Neural-network predictions for possibly hypothetical materials (not first-principles results)

At the ML-r²SCAN+rVV10 level, SnBa4SrO7 (space group P6_3mc) shows a static dielectric constant of 16. According to ML-r²SCAN+rVV10, LaSr2LiTe4 (space group P2/m) has an effective mass of electrons of 0.4 mₑ. According to ML-r²SCAN+rVV10, PdScSb6 (space group Pn-3) has a bulk modulus B of 73 GPa. At the ML-r2SCAN meta-GGA level, Zn9Co2Zr3 (space group Immm) shows an enthalpy of formation of -0.2 eV atom⁻¹. At the ML-r²SCAN+rVV10 level, Cs4Ag4Cl2O3 (space group C2/m) shows an effective mass of electrons of 0.7 mₑ. At the ML-r2SCAN meta-GGA level, a (10-10)-oriented surface of Zn5Ti (space group P6/mmm) shows a NH3 adsorption energy (r2SCAN) of -1.1 eV. According to ML-r²SCAN+rVV10 with HSE06 band edges, a N-for-S substitution in TiS3 (space group P2_1/m) (remark: further charges may be stable) has an ε(0/-) − E_v of 0.5 eV. At the ML-r²SCAN+rVV10 level, a (0001)-oriented surface of GeSbSe (space group P-3m1) shows a work function of 4.7 eV.